Machine-learning estimates, not calculations

Compound & Theory & Remark & Separation work [J m⁻²] \\
\hline
SrRuO$_3$(010) (Pnma)/XeF$_4$(10$\bar{2}$) (P2$_1$/c) & estimated r2SCAN+rVV10 & this method failed a lab check: work of separation & 1.9 \\
SnSe(010) (Cmcm)/PbTiO$_3$(100) (Pm$\bar{3}$m) & estimated r2SCAN+rVV10 & - & 0.5 \\
ZrTe(10$\bar{1}$0) (P$\bar{6}$m2)/CdCN$_2$(11$\bar{2}$0) (R$\bar{3}$m) & estimated r2SCAN+rVV10 & this method failed a lab check: work of separation & 0.4 \\
V(110) (Im$\bar{3}$m)/AgInS$_2$(101) (I$\bar{4}$2d) & estimated r2SCAN+rVV10 & this method failed a lab check: work of separation & 3.1 \\